CuAl2-structured Mo2B(101) covered by Cd(0001) / ML-r2SCAN+rVV10 (remark: this method failed a lab check) / work of separation: 2.5 J/m^2
amorphous Si0.62Mg0.33Ti0.05O1.67 / ML-r²SCAN (remark: a learned potential made the glass) / predicted bandgap energy with band tails included: 3.3 eV
Al16Ga24As5P35 in F-43m / ML-DD-RSH-CAM with spin-orbit coupling / predicted bandgap: 2.1 eV
amorphous Te0.47Ge0.45Se0.08 / ML-r²SCAN (remark: a learned potential made the glass) / static dielectric constant: 30
V3Pt on CdTe(001) / ML-r²SCAN / interfacial energy per unit area (γ_int): 1.3 J/m^2
BeAl2GeAs4 in I-42m / ML-r2SCAN+rVV10 / shear modulus μ: 51 GPa
rhombohedral KNdS2 in R-3m, Y atom occupying a Nd lattice site, under the most favorable growth conditions for the defect / ML-r2SCAN+rVV10 with HSE06 band edges (remark: further charges may be stable) / formation energy ΔEf with the Fermi level at the center of the bandgap: -0.1 eV
monoclinic Ba4Sr2Ge3O12 in Pm / ML-r²SCAN / shear modulus μ: 36 GPa
In0.25Al0.375Ga0.375As/Al0.125Ga0.875As0.6875Sb0.3125 heterojunction, pseudomorphic on GaAs(001) / ML-HSE06+SOC (remark: this method failed a lab check) / conduction band offset ΔEc (positive if lower in In0.25Al0.375Ga0.375As): 0.1 eV
BaSrHg2O2Se2 in P-1, K on Ba's site, in the growth that favours it most / ML-r2SCAN with HSE06 band edges (remark: further charges may be stable) / formation energy ΔEf with the Fermi level at the center of the bandgap: 0.5 eV
orthorhombic CuPd3O4 in Fmmm, (010) slab / ML-r²SCAN / vacuum work function: 5.4 eV
V6AlSn in Pm-3, (110) surface / ML-r²SCAN / vacuum work function: 4.1 eV
Rb3Ga4Ge3Ir in I-43m / ML-r²SCAN / shear modulus μ: 32 GPa
GaCuSe in R-3m / ML-r²SCAN / incompressibility: 35 GPa
Sb in Cmce, dilute La solute / ML-r2SCAN+rVV10 / dissolution energy from the elemental solute: -1.8 eV
amorphous Si87Sc10Mg3 oxynitride with 40% N / an ML model of a learned potential / density: 2.7 g/cm3